ML-HSE06 with spin-orbit coupling where it matters gives Tl8SrO5 [R-3m] (carriers: both) a mean electron effective mass of 0.35 electron masses.

ML-r2SCAN predicts that Ca6Mg5Al2Si11S36 [P1] has a mean electron effective mass of 1.62 electron masses.

ML-r2SCAN+rVV10 gives Sr5MnS6 [C2/m] a mean electron effective mass of 0.53 electron masses.

ML-r2SCAN predicts that FrKBa4Li2H12 [P-1] has a mean electron effective mass of 0.82 electron masses.

ML-r2SCAN+rVV10, without spin-orbit coupling, over all directions predicts that CuNiF7 [P-1] has a mean electron effective mass of 2.61 electron masses.

ML-r2SCAN+rVV10 predicts that Tl2RuBr6 [C2/m] has a mean electron effective mass of 4.7 electron masses.

ML-r2SCAN gives Sn6Ge16IrSbO48 [P1] a mean electron effective mass of 0.41 electron masses.

ML-r2SCAN gives LaScTi2GaFeO10 [P-1] a mean electron effective mass of 14.9 electron masses.

ML-r2SCAN predicts that SrMo2O7 [Pa-3] has a mean electron effective mass of 6.3 electron masses.

ML-r2SCAN+rVV10 gives C4H16SrCl2N8O4 [P21/c] a mean electron effective mass of 0.89 electron masses.

ML-r2SCAN+rVV10 gives C7H7CrO3Se [P-1] a mean electron effective mass of 8.8 electron masses.

ML-r2SCAN, without spin-orbit coupling, over all directions predicts that Ba2As2O7 [Imma] has a mean electron effective mass of 0.36 electron masses.